Estimates, from a fitted model

For each compound: ML-estimated lattice constant [nm]; ML-estimated bulk modulus K [GPa]; ML-estimated Young modulus [gigapascals]
AgSbZn (F-43m) | 0.653, 65, 50.0
LiLa5Sn3 (P6_3/mcm) | 0.952, 49.6, 66
Mo0.94Ta0.06Se2 (P6_3/mmc) | 0.3265, 46.2, 81
La3Te(ClO2)3 (P6_3/m) | 0.933, 88, 97
Ce2ZrBi (Fm-3m) | 0.647, 53, 60
BaCr2CoTe5 (I4/mcm) | 0.794, 38.4, 53
MnCu2Si (Fm-3m) | 0.5947, 126, 123
Nd2Zr3Te9O36 (R-3c) | 0.985, 96, 142
YbAl4Pt (F-43m) | 0.769, 107, 150
Sc2Tb (P6_3/mmc) | 0.3797, 49.6, 69
HoMo4Sb12 (Im-3) | 0.946, 94, 132
La3GaFeTe7 (P6_3) | 1.146, 41.1, 51
AlTeBiBr4 (I-4) | 0.979, 14.6, 18.1
CsMo2O8Sc (P-3m1) | 0.5736, 25.1, 41.9
Rb2GeCl6 (Fm-3m) | 1.027, 13.2, 16.9
Co0.7Pd1.3Ba11 (I-43m) | 1.254, 11.1, 13.3